# A fitted model's guesses for real and hypothetical materials

## (1 1 1)-oriented TiW surface (#227)
ML-GGA-PBEsol results
surface energy per unit area: 2.70 J m⁻²

## AlN(10-10) deposited on Ge(100), fit 4
ML-r2SCAN+rVV10 with HSE06 band edges results
valence-band offset (film minus the substrate): -3.04 eV

## Sn(101) contact to single-layer PtTe<sub>2</sub>
ML-r2SCAN+rVV10 with HSE06 band edges results
remark: this method failed a lab check
E<sub>c</sub> − E<sub>F</sub> at the interface: 0.70 eV

## film of CuGaO<sub>2</sub>(01-12) on Si(111)
ML-r2SCAN+rVV10 results
remark: this method failed a lab check
work of separation: 1.77 J m⁻²

## Li<sub>2</sub>CuNbS<sub>4</sub> (#82), temperature: 300
ML-r2SCAN+rVV10 results
isotope-pure κ<sub>ph</sub> at room temperature, averaged over directions (BTE, r2SCAN): 3.9 W/m·K

## (0 1 0)-oriented Ra<sub>2</sub>InSbSe<sub>5</sub> surface (#36), from the bulk band edges
ML-r2SCAN+rVV10 results
valence band maximum below the vacuum level: 5.55 eV

## YInO<sub>3</sub>/BaZrO<sub>3</sub> heterojunction on a (001) BaSn<sub>0.5</sub>Ge<sub>0.5</sub>O<sub>3</sub> substrate
an ML model of a dielectric-dependent hybrid+SOC results
remark: this method failed a lab check
valence-band offset (first layer minus the second layer): 0.49 eV

## LaSe on GaN(0001)
ML-r2SCAN with HSE06 band edges results
remark: this method failed a lab check
E<sub>c</sub> − E<sub>F</sub> at the interface: 0.21 eV